{"formula": "Ba3HfO3", "sg": "I-4", "xc": "ML-PBEsol", "phonon-limited resistivity at 300 K [μΩ cm]": 93}
{"formula": "Ho8Sc5B3S10", "sg": "P-3m1", "xc": "ML-r²SCAN", "phonon-limited resistivity at 300 K [μΩ cm]": 38.9}
{"formula": "BaCr4As4Pd", "sg": "P3", "xc": "ML-PBEsol", "phonon-limited resistivity at 300 K [μΩ cm]": 146}
{"formula": "La6Al3SiN12", "sg": "Imma", "xc": "ML-r²SCAN", "phonon-limited resistivity at 300 K [μΩ cm]": 106}